Estimated by a model fitted to DFT

- I4/mmm NbPd3(101) on Cmcm FeAl6(111): ML-estimated r2SCAN+rVV10 ideal work of separation (W_sep) 3.86 J/m²
- film of α-Ta (110) on rhombohedral HgIn (11-20): ML-estimated r2SCAN+rVV10 ideal work of separation (W_sep) 2.53 J/m²